A fitted model's guesses for materials that may not exist (not first-principles results):

Compound, Theory, Remark, Formation energy [eV/atom]
amorphous Si54La23Al17P6 oxide, ML-r2SCAN+rVV10, a learned potential made the glass, -3.19
amorphous Al48Se5Te47, ML-r2SCAN+rVV10, a learned potential made the glass, -0.37
amorphous Co78Zr14P8, ML-DFT (r2SCAN), a learned potential made the glass, -0.11
amorphous Y69Ba31 oxynitride with 52% N, ML-r2SCAN+rVV10, a learned potential made the glass, -2.32